Estimated by a model fitted to DFT

hexagonal gallium nitride, yttrium-sulfur pair (YGa–SN) by ML-HSE => binding energy (positive if they attract) (S_N(+1) + Y_Ga(0) → S_N–Y_Ga(+1)) -0.15 eV
cubic scandium oxide, manganese-zirconium pair (Mn<sub>i</sub>–Zr<sub>Sc</sub>) by ML-predicted HSE => binding energy (positive if they attract) (Zr_Sc(+1) + Mn_i(+4) → Zr_Sc–Mn_i(+5)) -0.99 eV
beta-Ga2O3 in C2/m, As on O's site next to Sn on Ga's site by ML-predicted HSE => binding energy (positive if they attract) (As_O(+1) + Sn_Ga(+1) → As_O–Sn_Ga(+2)) -0.4 eV
diamond cubic silicon, palladium-boron pair (PdSi–BSi) by ML-predicted HSE => binding energy (positive if they attract) (Fermi level at the valence band's top) 0.71 eV
monoclinic hafnium oxide in P2<sub>1</sub>/c, No. 14, lithium-iodine pair (Li<sub>i</sub>–I<sub>O</sub>) by ML-predicted HSE => binding energy (positive if they attract) (between neutral defects) 1.1 eV
zircon-type hafnium silicate, lutetium-aluminum pair (LuSi–AlHf) by estimated HSE => binding energy (positive if they attract) (Al_Hf(+1) + Lu_Si(+1) → Al_Hf–Lu_Si(+2)) 1.37 eV
β-Si3N4 in P63/m, Zn on Si's site next to a vacancy of N by estimated HSE => binding energy (positive if they attract) (Zn_Si(-1) + v_N(+3) → Zn_Si–v_N(+2)) 3.1 eV
zinc blende gallium arsenide in F-43m, No. 216, oxygen-chlorine pair (O<sub>i</sub>–Cl<sub>i</sub>) by ML-estimated HSE => binding energy (positive if they attract) (Fermi level at the conduction band's bottom) 0.46 eV
hexagonal boron nitride, tin-sodium pair (SnB–NaB) by ML-predicted HSE => binding energy (positive if they attract) (Fermi level at the valence band's top) 1.53 eV
alpha-Al2O3 in R-3c, Cl on O's site next to Li on Al's site by ML-estimated HSE => binding energy (positive if they attract) (Fermi level at mid-gap) 1.76 eV
zinc blende indium phosphide, iron-gallium pair (Fe<sub>i</sub>–Ga<sub>In</sub>) by ML-HSE => binding energy (positive if they attract) (between neutral defects) 0.1 eV
cubic diamond (carbon), hydrogen-fluorine pair (H<sub>i</sub>–F<sub>i</sub>) by ML-HSE => binding energy (positive if they attract) (F_i(-1) + H_i(0) → F_i–H_i(-1)) 0.51 eV
alpha-quartz silica in P3<sub>2</sub>21, No. 154, lithium-gallium pair (LiSi–GaSi) by ML-predicted HSE => binding energy (positive if they attract) (Ga_Si(-1) + Li_Si(-2) → Ga_Si–Li_Si(-3)) -1.11 eV
sinoite (disilicon dinitride oxide), sodium-aluminum pair (Na<sub>i</sub>–Al<sub>Si</sub>) by estimated HSE => binding energy (positive if they attract) (Fermi level at the valence band's top) 0.34 eV
tungstenite (tungsten disulfide) in P6<sub>3</sub>/mmc, No. 194, indium-boron pair (InW–BW) by ML-predicted HSE => binding energy (positive if they attract) (B_W(-2) + In_W(-2) → B_W–In_W(-4)) -1.24 eV
MgO in Fm-3m, Cu on Mg's site next to Sc on Mg's site by ML-estimated HSE => binding energy (positive if they attract) (Cu_Mg(-1) + Sc_Mg(0) → Cu_Mg–Sc_Mg(-1)) 0.35 eV
wurtzite ZnO in P63mc, Si on Zn's site next to interstitial Cl by surrogate HSE => binding energy (positive if they attract) (between neutral defects) -1.17 eV
4H-silicon carbide in P6<sub>3</sub>mc, No. 186, cobalt-tellurium pair (Co<sub>i</sub>–Te<sub>Si</sub>) by estimated HSE => binding energy (positive if they attract) (Fermi level at the conduction band's bottom) 0.79 eV
monoclinic ZrO2 in P21/c, C on O's site next to interstitial O by ML-predicted HSE => binding energy (positive if they attract) (C_O(+4) + O_i(-2) → C_O–O_i(+2)) 4.17 eV
tetragonal germanium dioxide, oxygen-tungsten pair (O<sub>i</sub>–W<sub>Ge</sub>) by ML-estimated HSE => binding energy (positive if they attract) (between neutral defects) 2.26 eV
rhombohedral lanthanum aluminate, nickel-vacancy pair (Ni<sub>i</sub>–V<sub>O</sub>) by ML-predicted HSE => binding energy (positive if they attract) (v_O(+2) + Ni_i(+3) → v_O–Ni_i(+5)) -0.67 eV
rutile tin dioxide, Sn-site Re paired with a Sn-site vacancy by estimated HSE => binding energy (positive if they attract) (Re_Sn(+2) + v_Sn(-3) → Re_Sn–v_Sn(-1)) 4.62 eV
2H-molybdenum disulfide in P6<sub>3</sub>/mmc, No. 194, carbon-fluorine pair (C<sub>i</sub>–F<sub>S</sub>) by ML-predicted HSE => binding energy (positive if they attract) (F_S(0) + C_i(-1) → F_S–C_i(-1)) 1.76 eV
rutile titanium dioxide in P4<sub>2</sub>/mnm, No. 136, potassium-yttrium pair (K<sub>i</sub>–Y<sub>Ti</sub>) by surrogate HSE => binding energy (positive if they attract) (Y_Ti(0) + K_i(+1) → Y_Ti–K_i(+1)) 0.03 eV